## AgGeScZn in F-43m, No. 216
ML-r2SCAN results
incompressibility K: 91 GPa

## CdMgS2 in Pmc21, at 300 K
ML-r2SCAN results
lattice thermal conductivity (k<sub>L</sub>): 9 W m-1 K-1